ML-r2SCAN+U gives AlGa₂O₁₈Sc₃Te₃ [P2₁2₁2₁] a modulus of elasticity in shear of 89 GPa.
ML-DFT-r2SCAN predicts that PdSrZn [P-6m2] has a modulus of elasticity in shear of 21.1 GPa.
ML-DFT-r2SCAN gives GaO₁₁Sr₃V₄ [I4mm] a modulus of elasticity in shear of 88 GPa.
ML-DFT-r2SCAN predicts that GdOSbZn [P4/nmm] has a modulus of elasticity in shear of 28.1 GPa.